The numbers that follow are not calculations or measurements: all are machine-learned estimates of what the specified method would give. Some random noise has been added.

For a system consisting of Ag(001) on Sr-terminated SrHfO<sub>3</sub>(010) with B at 6.0 atoms per nm² between them (remark: not checked against measurements), the ML-predicted r2SCAN work of adhesion (energy per area to part the interface into relaxed surfaces, leaving the impurity where the energy is lower) is about 1.5 J/m^2.
Within the ML-predicted r2SCAN+rVV10 approximation, the relaxed film-substrate work of separation for RhSi(001) covered first with 3.4e14 N atoms per square centimetre and then with W(110) (remark: this method has passed no lab check, and failed one on pairs that react) takes the value 2.9 J/m^2.
This section concerns Os(0001) deposited over F at a coverage of 0.43 ML on YF<sub>3</sub>(001) (remark: not checked against measurements), whose relaxed work of separation (impurity left on the energetically preferred surface) in ML-predicted r2SCAN is about 0.8 J/m^2.
The ML-predicted r2SCAN+rVV10 value of the relaxed work of separation for Tl(0001)/PtSi(011) with F impurities at 6.9e14 cm⁻² between film and substrate (remark: this method has passed no lab check, and failed one on pairs that react) is 0.80 J/m^2.
Note that the ML-predicted r2SCAN relaxed separation work (lower of the values for leaving the impurity on the film or on the substrate) for the interface between Rh(001) and ScPO<sub>4</sub>(100) containing 4.4e14 F atoms per square centimetre (remark: not checked against measurements) is 0.92 J/m^2.
This section concerns the Na(110)/BaO(001) junction incorporating 6.6 Mn atoms per square nanometre (remark: not checked against measurements), whose film-substrate work of separation (including relaxation, with the impurity remaining on the surface where it is more stable) in ML-predicted r2SCAN is about 0.7 J/m^2.
